Estimated by a model fitted to DFT

formula & functional & remark & result \\
\hline
film of Zr$_{3}$Si(100) [P4$_{2}$/n] on lanthanum aluminate (110) [Pm-3m] & surrogate r²SCAN+rVV10 & this method failed a lab check: work of separation & interface separation energy 2.26 J/m² \\
film of FeNi$_{3}$(111) [Pm-3m] on BaMoO$_{3}$(111) [Pm-3m] & surrogate r²SCAN+rVV10 & - & interface separation energy 3.31 J/m² \\
film of AlInAs$_{2}$(001) [P-4m2] [zincblende (100)] on zinc gallium telluride (100) [I-4] & surrogate r²SCAN+rVV10 & - & interface separation energy 0.43 J/m² \\
film of molybdenum phosphide (10-10) [P-6m2] on TiTc(110) [Pm-3m] & surrogate r²SCAN+rVV10 & - & interface separation energy 4.58 J/m² \\
film of molybdenum monocarbide (10-10) [P-6m2] on sodium chloride (110) [Fm-3m] & surrogate r²SCAN+rVV10 & this method failed a lab check: work of separation & interface separation energy 0.46 J/m² \\
lanthanum(111) deposited on TiSi-ended Mn5Si3-structured pentatitanium trisilicide (0001) & surrogate r²SCAN+rVV10 & this method has passed no lab check, and failed one on pairs that react & work of interfacial separation per unit area 2.59 J/m² \\
P4/mmm TiAl(110) on Fd-3m MgAl2O4(100) & surrogate r²SCAN+rVV10 & this method failed a lab check: work of separation & interface separation energy 2.48 J/m² \\
film of PdCu$_{3}$(110) [Pm-3m] on TbHg(110) [Pm-3m] & surrogate r²SCAN+rVV10 & - & interface separation energy 3.18 J/m² \\
strontium(001) deposited on Co-ended FeSi-structured cobalt monosilicide (111) & surrogate r²SCAN+rVV10 & this method has passed no lab check, and failed one on pairs that react & work of interfacial separation per unit area 1.95 J/m² \\
P4/mmm MnAl(001) on I-42d ZnSnP2(110) & surrogate r²SCAN+rVV10 & this method failed a lab check: work of separation & interface separation energy 2.27 J/m² \\
film of potassium niobate (100) [Amm2] on strontium hafnate (101) [Pnma] & surrogate r²SCAN+rVV10 & - & interface separation energy 1.12 J/m² \\
film of NdGa$_{2}$(10-12) [P6/mmm] on lead(111) [Fm-3m] & surrogate r²SCAN+rVV10 & - & interface separation energy 1.5 J/m² \\
film of silver(110) [Fm-3m] on lithium(111) [Im-3m] & surrogate r²SCAN+rVV10 & - & interface separation energy 1.98 J/m² \\
P21/c Bi2O3(010) on P-3m1 Hf2N2S(01-11) & surrogate r²SCAN+rVV10 & - & interface separation energy 0.67 J/m² \\
film of Nb$_{3}$Pt(110) [Pm-3n] on Ba$_{3}$Nb$_{2}$O$_{8}$(0001) [R-3m] & surrogate r²SCAN+rVV10 & this method failed a lab check: work of separation & interface separation energy 1.27 J/m² \\
Tl(0001) on CaTiO3(100) (orthorhombic perovskite structure) & surrogate r²SCAN+rVV10 & this method failed a lab check: a work of adhesion's change between two substrates & work of interfacial separation per unit area 0.47 J/m² \\
film of Mo$_{2}$GaC(0001) [P6$_{3}$/mmc] on dititanium nitride (110) [P4$_{2}$/mnm] & surrogate r²SCAN+rVV10 & - & interface separation energy 4.53 J/m² \\
copper(111) deposited on silicon nitride (10−10) (β-silicon nitride type) & surrogate r²SCAN+rVV10 & this method failed its lab check & work of interfacial separation per unit area 2.07 J/m² \\
film of ruthenium(0001) [P6$_{3}$/mmc] on tin telluride (111) [Fm-3m] & surrogate r²SCAN+rVV10 & this method failed a lab check: work of separation & interface separation energy 1.33 J/m² \\
Ir(111) on BeO(10−10) (wurtzite structure) & surrogate r²SCAN+rVV10 & this method failed a lab check: a work of adhesion's change between two substrates & work of interfacial separation per unit area 0.79 J/m² \\
film of niobium monoxide (100) [Pm-3m] on calcium selenide (100) [Fm-3m] & surrogate r²SCAN+rVV10 & this method failed a lab check: work of separation & interface separation energy 1.36 J/m² \\
film of zinc cyanamide (100) [I-42d] on Bi$_{2}$GeO$_{5}$(110) [Cmc2$_{1}$] & surrogate r²SCAN+rVV10 & - & interface separation energy 1.14 J/m² \\
film of lead selenide (100) [Fm-3m] on barium hydride bromide (001) [P4/nmm] & surrogate r²SCAN+rVV10 & - & interface separation energy 0.51 J/m² \\
film of Cu$_{2}$HgSiTe$_{4}$(103) [I-42m] on molybdenum disulfide (0001) [R3m] & surrogate r²SCAN+rVV10 & - & interface separation energy 0.25 J/m² \\